Values estimated by a neural network for real and hypothetical materials (not simulated directly).

When the Ba<sub>6</sub>HgMn<sub>4</sub>O<sub>15</sub> (10-11) surface in No. 155 is calculated with ML-r2SCAN+U, the ionization potential is 4.17 eV.
We ran ML-r²SCAN on the Sr<sub>2</sub>SeF<sub>2</sub> (103) surface in No. 139 and found that its ionization potential is 3.74 eV.
When the aluminum monosulfide (10-10) surface in No. 194 is calculated with ML-r²SCAN, the ionization potential is 5.95 eV.
We ran ML-r2SCAN+rVV10 on the Cs<sub>2</sub>GaAlTe<sub>4</sub> (101) surface in No. 121 and found that its ionization potential is 4.54 eV.
When the Pb<sub>2</sub>MgSO<sub>6</sub> (010) surface in No. 12 is calculated with ML-r2SCAN+U, the ionization potential is 6.30 eV.
We ran ML-r²SCAN on the (101) surface of RbTaN2 in I-42d and found that its ionization potential is 2.81 eV.
When the Tl<sub>4</sub>VSe<sub>4</sub> (110) surface in No. 137 is calculated with ML-r²SCAN, the ionization potential is 4.33 eV.
When the lithium aluminum telluride (10-14) surface in No. 166 is calculated with ML-r2SCAN+rVV10, the ionization potential is 5.10 eV.